Estimated by a model fitted to DFT

polar orthorhombic HfO2, empty Hf lattice site paired with La at a site normally held by Hf at nearest-neighbour distance; surrogate HSE06; pair binding energy (La_Hf(-1) + v_Hf(-4) → La_Hf–v_Hf(-5)): -0.13 eV
wurtzite GaN, complex of C in place of one Ga atom and Se at a N site; surrogate HSE06; neutral binding energy: 1.29 eV
zinc-blende SiGe (F-43m), boron on the germanium site paired with a S_Si substitution, an ordered alloy; ML-predicted HSE06; pair binding energy (B_Ge(-1) + S_Si(+2) → B_Ge–S_Si(+1)): 0.62 eV
low quartz (SiO2), nearest-neighbor pair of a Na_i interstitial and a K_i interstitial; ML-predicted HSE06; charge-conserving binding energy for K_i(-1) + Na_i(+1) → K_i–Na_i(0): 1.94 eV